Neural-network predictions for known or invented materials (not calculations)

tetragonal SnO2(101) grown on tetragonal PdHg(110) / ML-r2SCAN+rVV10 (remark: this method failed a lab check) / interface separation energy 1.24 J/m^2